Estimates for ideal, clean interfaces

Compound, Functional, Remark, Work of separation W_sep [J/m²]
Os(10-11)/NbAu2(11-20), estimated r2SCAN+rVV10, -, 4.94
Fm-3m Al(100) on Cmcm Ta3N5(001), estimated r2SCAN+rVV10, this method failed a lab check: work of separation, 1.6
NbSe2(0001)/Co2Al9(101), estimated r2SCAN+rVV10, -, 1.58
VNi3(112)/MgMoN2(0001), estimated r2SCAN+rVV10, this method failed a lab check: work of separation, 2.6
Ti2N(110)/LaGa2(0001), estimated r2SCAN+rVV10, -, 3.26
Pnma SrCaSi(001) on P-3m1 AgScSe2(10-14), estimated r2SCAN+rVV10, -, 1.45
InGaO3(11-20)/monoclinic Ga2O3(100), estimated r2SCAN+rVV10, -, 1.11
Zr(0001)/K2O(110), estimated r2SCAN+rVV10, this method failed a lab check: work of separation, 1.69